Rough figures, taken from calculations and perturbed at random

| crystal | case | functional | complex binding energy for C_O (q = -2) + F_O (q = +1) ⇌ (C_O–F_O) (q = -1) (positive means attraction) [eV] |
|---|---|---|---|
| ferroelectric orthorhombic hafnium oxide | F_O-C_O pair | approximate HSE06 | 0.42 |